A fitted model's guesses for possibly hypothetical materials (not simulated directly)

With ML-r²SCAN, we obtain for the Co-Au-Zn compound Co2AuZn3 in #65 a ħω_p of 5.00 eV. With ML-r²SCAN, we obtain for KNa3Ti4O8 in P21/m a ħω_p of 1.39 eV. With ML-r²SCAN, we obtain for Th3CrNi8PS10 in Fm-3m a ħω_p of 1.52 eV. With ML-r2SCAN, from the Fermi surface, we obtain for Sb5Bi6 in #166 a direction-averaged plasma frequency of 4.75 eV. Calculations on the Ca-La-Ag compound CaLaAg10 in #47 with ML-r²SCAN yield a ħω_p of 4.93 eV. Calculations on the Cd-Bi-Rh compound CdBiRh in #2 with ML-r2SCAN+rVV10 yield a ħω_p of 3.55 eV. With ML-r2SCAN+rVV10, we obtain for Cu3Nb2N3S in #1 a ħω_p of 1.95 eV. Calculations on the Sc-Ag-Ga compound ScAg2Ga3 in #164 with ML-r²SCAN yield a ħω_p of 5.16 eV. Calculations on CoGa3 in Pnma with ML-r²SCAN yield a ħω_p of 3.34 eV. With ML-r²SCAN, we obtain for SmPdSn in Pnma a ħω_p of 3.52 eV. With ML-r²SCAN, we obtain for VMn2Co in F-43m a ħω_p of 2.79 eV. Calculations on CoRh5Al6 in P-62m with ML-r²SCAN yield a ħω_p of 4.07 eV. With ML-r2SCAN+rVV10, we obtain for Ca6Sn2GeSb6 in #2 a ħω_p of 1.75 eV. Calculations on the La-Sc-Ag-Ir compound La2Sc3Ag2Ir in #71 with ML-r²SCAN yield a ħω_p of 2.70 eV. Calculations on the Zr-Rh-Zn compound Zr4RhZn in #97 with ML-r2SCAN, from the Fermi surface yield a direction-averaged plasma frequency of 2.86 eV. With ML-r²SCAN, we obtain for the Ca-Pd-Sn compound Ca3Pd2Sn7 in #10 a ħω_p of 4.34 eV. Calculations on Mg14GeBi in Amm2 with ML-r²SCAN yield a ħω_p of 4.75 eV. With ML-r2SCAN+U, we obtain for Ba3Ca3Fe5Bi4O22 in #107 a ħω_p of 2.01 eV. Calculations on Ca2Al3Cr5SnOs in #38 with ML-r²SCAN yield a ħω_p of 1.79 eV. With ML-r²SCAN, we obtain for Zr2CP in #166 a ħω_p of 5.04 eV. Calculations on the lanthanum chromium nitride LaCr4N5 in #87 with ML-r²SCAN yield a r2SCAN plasma frequency of 1.65 eV. Calculations on the technetium osmium carbide Tc2Os3C in #164 with ML-r²SCAN yield a ħω_p of 6.19 eV. With ML-r²SCAN, we obtain for the strontium platinum gallium sulfide Sr2Pt4Ga3S in #115 a ħω_p of 3.88 eV. Calculations on the Ba-Pt-Au-Zn compound BaPtAuZn2 in #107 with ML-r²SCAN yield a ħω_p of 4.87 eV. With ML-r²SCAN, we obtain for the La-Pt-Au compound La8PtAu2 in #12 a ħω_p of 2.30 eV. Calculations on Sc4NiIr2Pd in R-3m with ML-r²SCAN yield a ħω_p of 5.02 eV. Calculations on Mg2SiTe2O2 in #123 with ML-r2SCAN+rVV10 yield a ħω_p of 2.78 eV. With ML-r²SCAN, we obtain for the La-Ag-Ga compound La6Ag5Ga in #71 a ħω_p of 3.17 eV. With ML-r2SCAN, from the Fermi surface, we obtain for ScNb2Ni18B3 in Amm2 a direction-averaged plasma frequency of 2.41 eV. Calculations on Ca6Yb2Si2Sn in #65 with ML-r²SCAN yield a r2SCAN plasma frequency of 1.00 eV. Calculations on ZnZr2Ni2Ga2Sb4 in #6 with ML-r²SCAN yield a ħω_p of 2.69 eV. Calculations on Sr4CuSe5 in P-4m2 with ML-r²SCAN yield a ħω_p of 1.72 eV.